Machine-learning estimates, not calculations

We ran surrogate r2SCAN+rVV10 on MoO2 (001) [P4_2/mnm]/TmOI (001) [P4/nmm] (remark: this method failed a lab check: work of separation) and found that its separation work is 0.63 J/m^2.
We ran surrogate r2SCAN+rVV10 on Fm-3m PtSn2(110) on Pbam Ru5Si3(110) and found that its separation work is 2.69 J/m^2.
When MnPt (101) [P4/mmm]/FeP2 (010) [Pnnm] is calculated with surrogate r2SCAN+rVV10 (remark: this method failed a lab check: work of separation), the separation work is 2.83 J/m^2.
We ran surrogate r2SCAN+rVV10 on Fm-3m RbCl(100) on Fm-3m ScN(100) and found that its separation work is 0.37 J/m^2.
When NbIr3 (110) [Pm-3m]/LaSn3 (110) [Pm-3m] is calculated with surrogate r2SCAN+rVV10, the separation work is 3.7 J/m^2.
We ran surrogate r2SCAN+rVV10 on Pd4Se (110) [P-42_1c]/LaPt2 (110) [Fd-3m] and found that its separation work is 3.81 J/m^2.
When ThSe (100) [Fm-3m]/SrWO4 (001) [I4_1/a] is calculated with surrogate r2SCAN+rVV10 (remark: this method failed a lab check: work of separation), the separation work is 0.85 J/m^2.
When Ta (111) [Im-3m]/NbIr3 (111) [Pm-3m] is calculated with surrogate r2SCAN+rVV10, the separation work is 4.87 J/m^2.